Output of a DFT surrogate.

When PaBe₁₃Cu₃Bi in P2/c is calculated with ML-DFT (r2SCAN), the bulk modulus K is 116 GPa. When Li₃Pr₃ZnCdS₄ in P4mm is calculated with ML-DFT (r2SCAN), the bulk modulus K is 62 GPa. When Si₃CN₂ in P-3m1 is calculated with ML-DFT (r2SCAN), the bulk modulus K is 195 GPa. We ran ML-r2SCAN+rVV10 on Y₄BeBr₅ in C2/m and found that its bulk modulus K is 31.6 GPa.